| crystal | method | remark | result |
|---|---|---|---|
| P-3m1 BaMg2As2(0001) on Amm2 BaTiO3(100) | ML-r2SCAN+rVV10 with HSE06 band edges | - | E_c(BaMg₂As₂) - E_c(BaTiO₃) 1.04 eV |
| Imma MgB7(001) on P63/mmc WSe2(0001) | ML-r2SCAN+rVV10 with HSE06 band edges | - | E_c(MgB₇) - E_c(WSe₂) 0.55 eV |
| Pnma Sb2S3(100) on Pnma GdAlO3(001) | ML-r2SCAN+rVV10 with HSE06 band edges | 4f levels left out | E_c(Sb₂S₃) - E_c(GdAlO₃) -3.08 eV |
| Cu₂MgSiS₄(110) [Pmn2₁] on Bi₁₂SiO₂₀(100) [I23] | ML-r2SCAN+rVV10 with HSE06 band edges | - | E_c(Cu₂MgSiS₄) - E_c(Bi₁₂SiO₂₀) 1.33 eV |
| Fm-3m NaCl(100) on F-43m LiAlGe(100) | ML-r2SCAN+rVV10 with HSE06 band edges | - | E_c(NaCl) - E_c(LiAlGe) 1.17 eV |
| PbClF(001) [P4/nmm] on SrZn₂As₂(0001) [P-3m1] | ML-r2SCAN+rVV10 with HSE06 band edges | - | E_c(PbClF) - E_c(SrZn₂As₂) -0.50 eV |
| La₄Ti₃O₁₂(10-14) [R-3] on BN(100) [F-43m], coincidence cell 2 | ML-r2SCAN+rVV10 with HSE06 band edges | - | E_c(La₄Ti₃O₁₂) - E_c(BN) -3.40 eV |
| LiI(100) [Fm-3m] on GeSb₂Te₄(0001) [R-3m] | ML-r2SCAN+rVV10 with HSE06 band edges | - | E_c(LiI) - E_c(GeSb₂Te₄) 3.21 eV |